A fitted model's guesses for materials that may not exist (not simulated directly)

Formula  Functional  Remark  Density [g cm⁻³]
amorphous Te66B34 oxide  ML-r2SCAN+rVV10  a learned potential made the glass  4.8
SiAlOxNy glass (Si:Al = 72:28, O:N = 94:6)  an ML model of a learned potential  -  2.4